| Formula | Symmetry | Theory | Atomisation energy per atom [eV per atom] |
|---|---|---|---|
| K₂AgAlSb₂ | Ibam, no. 72 | ML-r2SCAN | 2.67 |
| AsO(OH) | Pmn2₁, no. 31 | ML-r2SCAN | 3.84 |
| Eu₃Ni₄Al₁₂ | P6₃/mmc, no. 194 | ML-r2SCAN | 4.11 |
| Ba₂Zr(OH)₈ | Pbca, no. 61 | ML-r2SCAN | 4.67 |
| Hf₃In₂Ga | Pbcm, no. 57 | ML-r2SCAN | 4.80 |
| Hf2InN | Cmcm | ML-r2SCAN | 6.05 |
| TlTaF₈ | R3̄m, no. 166 | ML-r2SCAN+rVV10 | 4.62 |
| LaPt₂ | I4/mmm, no. 139 | ML-r2SCAN | 6.18 |